According to ML-r²SCAN+rVV10, Ba1 P2 Se4 (No. 9) has a 13 component of the elastic stiffness tensor in Voigt notation of 16 GPa. According to ML-r²SCAN+U, Cl6 Cr1 In2 (No. 2) has a 13 component of the elastic stiffness tensor in Voigt notation of 11 GPa. At the ML-r²SCAN+rVV10 level, O5 Pd1 Sr4 (No. 87) shows a 13 component of the elastic stiffness tensor in Voigt notation of 50 GPa. At the ML-r²SCAN level, Ga8 Rh6 Sr8 Zn1 (No. 14) shows a 13 component of the elastic stiffness tensor in Voigt notation of 33 GPa.